Note: every value here is a machine-learned estimate of the named method's result; none was calculated or measured. Some random noise has been added.

We consider O on Ge's site next to O on Ge's site in diamond-cubic Ge (Fd-3m), for which the ML-HSE06 binding energy (positive if bound) for neutral pair from neutral constituents is 1.6 eV.
The value we adopt for the ML-HSE06 binding energy (positive if they attract) (between neutral defects) of a platinum-for-boron substitution neighboring an arsenic vacancy in cubic boron arsenide is 4.7 eV.
For the Ta_{i}–Cd_{Ge} pair in diamond-cubic germanium, we find the ML-HSE06 binding energy (positive if they attract) (between neutral defects) to be 1.73 eV.
If you need the binding energy E_b (neutral defects, energy cost of separating the pair) for a Sr_Ge-Au_i pair in diamond-cubic germanium, ML-HSE06 gives 2.39 eV.
In ML-r2SCAN, the dopant segregation energy (positive if the dopant prefers the semiconductor interior to every interface site) associated with Sb on the Si sublattice at the interface of Au5Sn on SiGe(110) (remark: an idealized interface) is -1.4 eV.
Next is Ge occupying one Si site at the plane of contact between NbB2 and Si(110) (remark: an idealized interface), where ML-r2SCAN puts the interfacial dopant segregation energy at 0.07 eV.
ML-HSE06 binding energy (positive if they attract) (between neutral defects) for O_C–Ru_i in 4H-carborundum: about 2.8 eV.
The value we adopt for the ML-HSE06 complex binding energy (neutral defects, energy cost of separating the pair) of Sb on O's site next to interstitial Na in rutile SnO2 (P42/mnm) is 0.2 eV.
For the Cu_i defect at the interface of Si(110) with an overlayer of V (remark: an idealized interface), the dopant segregation energy expected from ML-r2SCAN is about -1.6 eV.
Result for the vacancy-centred BeSbV cluster in diamond cubic Si, ML-HSE06 level, total binding energy (neutral cluster relative to all its separate neutral parts, positive if bound): 3.3 eV.
The value we adopt for the ML-HSE06 binding energy (positive if they attract) (between neutral defects) of a defect pair of an iron dopant on a silicon site and a gold dopant on a silicon site in zinc-blende Si0.5Ge0.5 (alloy with ordered site occupancy) is 0.6 eV.
Within ML-HSE06, the complex binding energy for neutral defects (energy released on pairing) for the Cr_Ge–Pt_Ge pair in diamond-cubic germanium comes to about 0.9 eV.
With the ML-HSE06 functional, the E_bind (> 0 is attractive) for neutral defects for the (Ni_Si + In_Si) complex in diamond cubic elemental silicon (No. 227) works out to about 0.49 eV.
The ML-r2SCAN result for the relaxed work of adhesion of SnO2(110) coated with Cu(001), with 1/3 ML of N at the boundary (remark: not checked against measurements) is 0.7 J/m2.
Question: For Na on Si's site next to interstitial Nb in zinc-blende SiGe (F-43m, an ordered alloy), what is the E_b (neutral pair from neutral constituents, positive means attraction) in ML-HSE06? Answer: 2.5 eV.
Next is substitutional Al at the interface of Ge(001) with an overlayer of SrSi (remark: an idealized interface), where ML-r2SCAN puts the segregation energy (best interface site versus semiconductor bulk, negative values favour pile-up) at -0.6 eV.
